A fitted model's guesses for possibly hypothetical materials

Calculations on orthorhombic Na₃Nb₂TeSe₃O₃ in Cmm2 with ML-DFT-r2SCAN yield an enthalpy of formation of -1.72 eV/atom.
Calculations on Gd_{Ag} in monoclinic Ag₄HgGe₂S₇ in Cc with ML-DFT-HSE06 (remark: further charges may be stable; 4f levels left out) yield a charge-state transition level (+1/0) referenced to the VBM of 1.52 eV.
Calculations on Li_{Cd} in hexagonal cadmium telluride (CdTe) in P6₄22 with ML-r2SCAN+rVV10 with HSE06 band edges (remark: further charges may be stable) yield a charge-state transition level (0/-1) referenced to the VBM of 0.01 eV.
With ML-r2SCAN+rVV10 with HSE06 band edges, we obtain for rhombohedral Ge₄As₂Te₇(0001) deposited on tetragonal copper gallium sulfide (110) a valence band step from CuGaS₂ to Ge₄As₂Te₇ of 0.76 eV.
Calculations on amorphous Hf₁₉.₅Zr₁₂.₈Y₁.₃O₆₆.₄ with ML-r2SCAN+rVV10 (remark: a learned potential made the glass) yield a ρ of 7.82 g/cm³.
With ML-r2SCAN+rVV10, we obtain for monoclinic Rb₃Ca₂PaTe₆ in C2/m an enthalpy of formation of -1.48 eV/atom.
Calculations on the AlAs₁₋ₓPₓ (x = 0.4375)/indium phosphide interface grown on GaAs(001) with ML-HSE06+SOC (remark: this method failed a lab check) yield a conduction band step from AlAs₀.₅₆₂₅P₀.₄₃₇₅ to InP of -0.10 eV.
Calculations on monoclinic Ba₁₀Zn₂Cu₂O₁₅ in C2/m (carriers: both) with ML-HSE06 with spin-orbit coupling where it matters, averaged at 300 K, over all directions yield an average effective mass of holes with the HSE06 hybrid functional of 2.39 m_0.
With ML-DFT-r2SCAN, we obtain for trigonal Sr₂Ca₄N₃Br₃ (0001) in P3̄m1 an ionisation energy of 5.52 eV.
Calculations on tetragonal lead chlorofluoride (001) deposited on rhombohedral RbNdSe₂(0001) with ML-r2SCAN+rVV10 with HSE06 band edges (remark: 4f levels left out) yield a valence band step from RbNdSe₂ to PbClF of -4.38 eV.
With ML-DFT-HSE06, we obtain for Cl on O's site in HgCdO2 in R-3m (remark: further charges may be stable) a charge-state transition level (+1/0) referenced to the VBM of 1.78 eV.
Calculations on P63/mmc Mg(0001) on C2/m In2Ge2O7(110) with ML-r2SCAN+rVV10 with HSE06 band edges (remark: this method failed a lab check) yield an electron Schottky barrier of -0.30 eV.
With ML-DFT-r2SCAN, we obtain for triclinic TaSbClF₁₃ in P1̄ an ε_inf of 2.15.
Calculations on La_{Sr} in orthorhombic Ba₄Sr₄Sn₃Pd₃O₂₀ in P2₁2₁2₁ with ML-DD-RSH-CAM (remark: further charges may be stable) yield a charge-state transition level (+1/0) referenced to the VBM of 2.96 eV.
Calculations on tetragonal Cr₁₃Zn₃ in P4mm with ML-DFT-r2SCAN yield an estimated energy band gap of 0.00 eV.
Calculations on the (010) surface of Mg2HfIr3 in Cmmm with ML-DFT-r2SCAN yield a surface energy γ of 2.10 J/m².